# Estimates from a network trained on simulations for possibly hypothetical materials (not first-principles results)

Calculations on the La impurity in Ta at T = 700 K with ML-DFT (r2SCAN) yield a free energy of segregation to grain boundaries of -1.33 eV. With ML-r2SCAN+U, we obtain for a (111̄)-oriented surface of Ag₃NiNbO₅ (space group P2/c) a surface energy of 0.74 J/m2. Calculations on Bi₂Sc₃O₇ (space group C2/m) with ML-DFT (r2SCAN) yield a predicted band gap of 0.00 eV. With ML-r2SCAN with HSE06 band edges, we obtain for a vacant O site (Va(O)) in Al₃ReO₈ (space group Cmmm) (remark: further charges may be stable) a transition level above valence band (+1/0) of 2.23 eV. Calculations on the single-layer HfS₂/Re(0001) interface with ML-r2SCAN+rVV10 with HSE06 band edges (remark: this method failed a lab check) yield an electron barrier of 0.32 eV. With ML-DFT (r2SCAN), we obtain for Ca₂MgGa₉Sn₆ (space group P1) a bulk modulus of 48.6 GPa. Calculations on a-GeAsTe (atomic ratio Ge:As:Te = 11:43:46) with ML-r2SCAN+rVV10 (remark: a learned potential made the glass) yield a Young's modulus of 21.2 GPa. Calculations on the a-Ge₀.₆Mg₀.₄O₁.₆/single-layer MoS₂ interface with ML-r2SCAN with hybrid band edges (remark: a learned potential made the glass; this method failed a lab check) yield an electron barrier of 1.32 eV. With ML-DFT (r2SCAN), we obtain for Sr8InCuNi3 (space group R-3m) a phonon-limited resistivity at 300 K of 70 μΩ cm. With ML-DFT (r2SCAN), we obtain for BiCuAuO₄ (space group Imma) a shear modulus of 25.1 GPa. Calculations on CaYNi₂Al₂N₂ (space group P4mm) with ML-DFT (r2SCAN) yield a plasma frequency of 3.61 eV. With ML-r2SCAN+rVV10, we obtain for Fe(110) on Ti-ended Ti2SC(0001) (211 MAX structure) (remark: this method failed a lab check) a work of separation of 4.59 J/m².